Output of a DFT surrogate for materials that may not exist

When SrCaZrSnO₆ (space group P1) is calculated with ML-r²SCAN+rVV10, the bulk elastic modulus is 167 GPa.
We ran ML-r2SCAN on ordered Au₂Te₀.₀₆₂₅S₀.₉₃₇₅ (space group P-43m) and found that its bulk elastic modulus is 65 GPa.
We ran ML-r2SCAN on lithium bromide (space group P6₃mc) and found that its bulk elastic modulus is 21.0 GPa.
We ran ML-r²SCAN+U on Ni₂GaSbO₆ (space group R3) and found that its bulk elastic modulus is 205 GPa.